Properties predicted by machine learning for possibly hypothetical materials.

Within ML-r2SCAN, V$_2$CuSrO$_7$ [Pnma] is found to have an electron effective mass of 11.6 m0.
Within ML-RPBE, the (001) surface of Y$_3$PTe$_3$ [P2$_1$/m] is found to have an adsorption energy of CO calculated with the RPBE functional of -0.44 eV.
Sr2HoHfHO5 [Pma2] was studied in ML-r2SCAN, where its optical dielectric constant calculated with r2SCAN equals 3.93.
Within ML-r2SCAN, CuLi$_2$P [F$\bar{4}$3m] (at T = 300 K) is found to have a κ$_{lat}$ without phonon-isotope scattering of 3.6 W m-1 K-1.
Antisite barium on the oxygen sublattice in BaZn$_2$B$_2$O$_6$ [P2$_1$2$_1$2$_1$] (under the most favorable growth conditions for the defect) was studied in ML-r2SCAN with HSE06 band edges (remark: further charges may be stable), where its defect formation enthalpy with the Fermi energy at midgap equals 3.29 eV.
Within ML-HSE06, the (0001) surface of La$_2$CaO$_6$ [P$\bar{3}$1m] (from the bulk band edges) is found to have an ionization potential (IP) of 6.19 eV.
Within ML-r2SCAN, the Al–Ni exchange defect in AlCuNi [P4mm] (charge: 0) is found to have a formation energy of a close antisite pair of 1.19 eV.
Within ML-r2SCAN, Ga$_2$SiO$_5$ [C2/c] is found to have an average linear thermal expansion coefficient at 300 K of 6.0 ppm/°C.
Mg4ZnO5 [P-1] was studied in ML-r2SCAN+U, where its electron effective mass equals 0.35 m0.
Within ML-r2SCAN+rVV10, the 1L ZrS$_2$/TiSe$_2$ interface is found to have an energy per unit area to separate the interface into unrelaxed slabs of 0.26 J/m².
CaBe4S5 [I-4] was studied in ML-r2SCAN+rVV10, where its predicted E$_g$ equals 3.33 eV.
The Ge–Ni exchange defect in InNiGe [Cmce] (charge: 0) was studied in ML-r2SCAN, where its formation energy of a close antisite pair equals 1.69 eV.
A neutral oxygen vacancy in Hf$_3$GeO$_8$ [I$\bar{4}$2m] (μ_O at the O-rich limit) was studied in ML-r2SCAN, where its formation energy equals 4.45 eV.
Within ML-HSE06, the (10$\bar{1}$2) surface of CrInCu$_2$O$_4$ [P$\bar{3}$m1] (from the bulk band edges) is found to have an ionization potential (IP) of 5.35 eV.
Within ML-r2SCAN, Y$_2$MgO$_4$ [Fd$\bar{3}$m] is found to have an average LTC at 300 K excluding isotope scattering, from r2SCAN Boltzmann transport calculations of 13.9 W m-1 K-1.
Within ML-r2SCAN+rVV10, AgScTe$_2$ [P3m1] (remark: without LO-TO splitting) is found to have a maximum zone-center phonon frequency (no LO-TO splitting) of 230 1/cm.
Cs3SmSb2 [P-43m] was studied in ML-r2SCAN and r2SCAN+rVV10, where its static relative permittivity equals 10.0.
Within ML-r2SCAN, amorphous SiO$_2$/HfO$_2$ with a mixed-oxide dipole layer (75% Ho, 25% Sm) (remark: a learned potential made the glass; this method failed a lab check; the HfO2 is largely crystalline) is found to have a ΔV$_T$ of -0.382 V.
Within ML-r2SCAN, Ga$_3$Y/a-Al$_2$O$_3$ (remark: a learned potential made the glass; this method failed a lab check) is found to have an effective metal work function of 3.62 eV.
Ag$_2$LiCs$_3$SeS$_2$ [P2$_1$/m] was studied in ML-GW (G₀W₀@r2SCAN), where its predicted E$_g$ equals 3.19 eV.
glassy Ge$_{0.23}$As$_{0.21}$Te$_{0.42}$Se$_{0.14}$ was studied in an ML model of a learned potential, where its mass density (ρ) equals 4.98 g/cc.
Within ML-HSE06+SOC, In$_{0.6875}$Al$_{0.3125}$P/Al$_{0.25}$Ga$_{0.75}$As$_{0.25}$P$_{0.75}$, pseudomorphic on GaAs(001) (remark: this method failed a lab check) is found to have a valence band offset ΔE$_v$ (positive if lower in the second layer) of -0.20 eV.
Within ML-HSE06+SOC, In$_{0.6875}$Ga$_{0.3125}$As$_{0.75}$Sb$_{0.25}$/Al$_{0.6875}$Ga$_{0.3125}$As$_{0.25}$Sb$_{0.75}$, pseudomorphic on GaSb(110) (remark: this method failed a lab check) is found to have a conduction band offset ΔE$_c$ (positive if lower in the first layer) of 1.22 eV.
amorphous Sb21S23Se56 was studied in ML-r2SCAN+rVV10 (remark: a learned potential made the glass), where its ΔE$_{form}$ equals -0.04 eV/atom.
Within ML-r2SCAN+rVV10, Bi$_3$Sr$_8$SbTe$_2$ [P1] is found to have a predicted E$_g$ of 1.34 eV.
glassy In$_{0.5}$Nb$_{0.39}$Zn$_{0.11}$O$_{1.835}$ was studied in ML-r2SCAN+rVV10 (remark: a learned potential made the glass), where its mass density (ρ) equals 5.86 g/cc.
Within ML-r2SCAN+rVV10 with HSE06 band edges, Ti on Nb's site in Li3NbTe4 [P-43m] (in the growth that favours it most) (remark: further charges may be stable) is found to have a defect formation enthalpy with the Fermi energy at midgap of 0.19 eV.
Se vacancy in Li2Sn2TeSe2 [R-3m] was studied in ML-r2SCAN with HSE06 band edges (remark: further charges may be stable), where its (0/-1) charge transition level above the VBM equals 0.74 eV.
Within ML-r2SCAN+rVV10, LaLiTe$_2$P$_2$S$_7$ [P2$_1$] is found to have a static relative permittivity of 11.7.
Within ML-r2SCAN with HSE06 band edges, the hydrogen interstitial in InCuS$_2$ [P$\bar{4}$m2] (remark: further charges may be stable) is found to have a (+1/0) charge transition level above the VBM of 1.12 eV.
In$_{0.8125}$Al$_{0.1875}$As$_{0.125}$P$_{0.875}$/InAs, pseudomorphic on In$_{0.625}$Al$_{0.375}$Sb(001) was studied in ML-HSE06+SOC (remark: this method failed a lab check), where its valence band offset ΔE$_v$ (positive if lower in the second layer) equals -0.16 eV.
Within ML-r2SCAN, glassy Te$_{0.6}$In$_{0.2}$Al$_{0.2}$O$_{1.8}$ (remark: a learned potential made the glass) is found to have a static relative permittivity of 15.6.